Machine-learning estimates, not calculations

Formula	Method	Remark	Work of separation [J/m²]
Ga(010) on Cu2O(111) (cuprite structure)	ML-r2SCAN+rVV10	this method failed a lab check: a work of adhesion's change between two substrates	1.8
R-3c GaF3(0001) on top of Pnma BaCu2Se2(001)	ML-r2SCAN+rVV10	-	1.3
Zn(0001)/Nb2C(01−11) (anti-CdI2 type)	ML-r2SCAN+rVV10	this method has passed no lab check, and failed one on pairs that react	2.6
Pm-3m SrTl(110) on R-3m RbDyO2(10-11)	ML-r2SCAN+rVV10	this method failed a lab check: work of separation	1